CaPtAl₁₁ (R-3c, no. 167)
functional: ML-r2SCAN
sunlight absorbed by an opaque piece: 22.7 %

V₃C₂Bi (P6₃/mmc, no. 194)
functional: ML-r2SCAN
sunlight absorbed by an opaque piece: 39.5 %

Mo2Co3Ga (P63/mmc)
functional: ML-r2SCAN
sunlight absorbed by an opaque piece: 37.1 %

In₁₂GeBi₃ (P4/mmm, no. 123)
functional: ML-r2SCAN
sunlight absorbed by an opaque piece: 16.2 %

Ho₂Mn₈Al₂Pt₉ (Amm2, no. 38)
functional: ML-r2SCAN
sunlight absorbed by an opaque piece: 41.9 %

HfRh₂Bi₃ (Pmc2₁, no. 26)
functional: ML-r2SCAN
sunlight absorbed by an opaque piece: 43.5 %

Ca₃Y₂Ni₆Au₂₄ (Im-3m, no. 229)
functional: ML-r2SCAN
sunlight absorbed by an opaque piece: 36.0 %

Ag₄Nb₂Ga (P3m1, no. 156)
functional: ML-r2SCAN
sunlight absorbed by an opaque piece: 34.3 %

Na₃ScAs₄ (Cmmm, no. 65)
functional: ML-r2SCAN
sunlight absorbed by an opaque piece: 55.5 %

Ta₃V₁₀Ru₃PtW₃ (P3m1, no. 156)
functional: ML-r2SCAN
sunlight absorbed by an opaque piece: 35.5 %

Zr₃Ir₅ (Cmmm, no. 65)
functional: ML-r2SCAN
sunlight absorbed by an opaque piece: 42.4 %

Ta₂V₃Ni (R-3m, no. 166)
functional: ML-r2SCAN
sunlight absorbed by an opaque piece: 37.4 %

Pd₅Cu₂Al (Pbam, no. 55)
functional: ML-r2SCAN
sunlight absorbed by an opaque piece: 33.8 %

Hf6Nb2Zn9BiP6 (I-4m2)
functional: ML-r2SCAN
sunlight absorbed by an opaque piece: 46.2 %

Y2CaPd2Pt7 (R-3m)
functional: ML-r2SCAN
sunlight absorbed by an opaque piece: 36.1 %

Sc₃Cu₂Ru (P4/mmm, no. 123)
functional: ML-r2SCAN
sunlight absorbed by an opaque piece: 43.4 %

TaCuMoPt₇Rh₂ (P4/mmm, no. 123)
functional: ML-r2SCAN
sunlight absorbed by an opaque piece: 31.5 %

CaCu₃Ni₄O₁₂ (Im-3, no. 204)
functional: ML-r2SCAN+U
sunlight absorbed by an opaque piece: 60.6 %

Ho₈Lu₂Ge₃Te₅S (R-3m, no. 166)
functional: ML-r2SCAN+rVV10
sunlight absorbed by an opaque piece: 61.4 %

Zn₃PtAu (Fmmm, no. 69)
functional: ML-r2SCAN
sunlight absorbed by an opaque piece: 28.8 %

ScMgRhPt (P4/nmm, no. 129)
functional: ML-r2SCAN
sunlight absorbed by an opaque piece: 34.1 %

NbTaPd (P-1, no. 2)
functional: ML-r2SCAN
sunlight absorbed by an opaque piece: 35.1 %

Ba₂AlGeRh₂Au₂ (I-4, no. 82)
functional: ML-r2SCAN
sunlight absorbed by an opaque piece: 47.5 %

Sr2La6Al12Fe3Ni5 (P-4m2)
functional: ML-r2SCAN
sunlight absorbed by an opaque piece: 43.5 %